Compound, Symmetry, System, Method, Remark, Result
Ti₂Nb₃Cr₃Te₁₆, P3̄m1, -, ML-HSE06, -, predicted bandgap energy 0.00 eV
CsF₃, P2, interstitial F, ML-HSE06, further charges may be stable, trap level Et − Ev (0/-) 2.47 eV
Nb₉AlSiTe₂(101̄0) slab, P6₃/mmc, -, ML-r2SCAN, -, r2SCAN-calculated hydrogen adsorption energy ΔE_H -1.13 eV
K₂Tl₂MnCl₆, C2/m, -, ML-r2SCAN+U, -, predicted bandgap energy 3.78 eV
B-terminated ZrB₂ (0001) (aluminium diboride structure) with a Na (110) overlayer, -, -, ML-r2SCAN+rVV10, this method failed a lab check, work of interfacial separation per unit area 2.49 J m⁻²
SrNdScO₄, P4/nmm, -, ML-r2SCAN, 4f levels left out, predicted bandgap energy 3.85 eV
Mo₂GaC (0001)/tetragonal MoO₂ (100) stack, -, -, ML-r2SCAN+rVV10, this method failed a lab check, interface separation energy 3.18 J m⁻²
Ba2Y2S5, Pmc21, (110) surface, ML-r2SCAN, -, surface energy per unit area 0.65 J m⁻²
crystalline AgIr on amorphous HfO2, -, -, ML-r2SCAN, a learned potential made the glass, work of separation with slabs frozen at the interface geometry 1.09 J m⁻²
amorphous Ge33Si21Te28Se18, -, -, ML-r2SCAN+rVV10, a learned potential made the glass, mass density (ρ) 4.58 g/cm3
Sr₆Mg₃Al(113) slab, P2₁/m, -, ML-r2SCAN, -, workfunction 2.83 eV
platinum in tungsten at 600 K, -, -, ML-r2SCAN, -, free energy of grain boundary segregation -1.75 eV
In₀.₂₅Al₀.₀₆₂₅Ga₀.₆₈₇₅N/CdₓZn₁₋ₓO (x = 0.25) (substrate: GaN(0001)), -, -, ML-HSE06 + spin-orbit coupling, this method failed a lab check, CBO (Cd₀.₂₅Zn₀.₇₅O relative to In₀.₂₅Al₀.₀₆₂₅Ga₀.₆₈₇₅N) -0.34 eV
a-Ge₀.₆₆Al₀.₂₅P₀.₀₉O₁.₉₂, -, -, ML-r2SCAN+rVV10, a learned potential made the glass, modulus of elasticity in tension 58 GPa
AgTaO₃/Ba₀.₅Sr₀.₅Hf₀.₂₅Ti₀.₇₅O₃ (substrate: CaTiO₃(001)), -, -, an ML model of a dielectric-dependent hybrid + spin-orbit coupling, this method failed a lab check, CBO (Ba₀.₅Sr₀.₅Hf₀.₂₅Ti₀.₇₅O₃ relative to AgTaO₃) -0.17 eV
HfNi3, Pm-3m, "neutral Ni vacancy, Ni-rich", ML-r2SCAN, -, formation energy 1.71 eV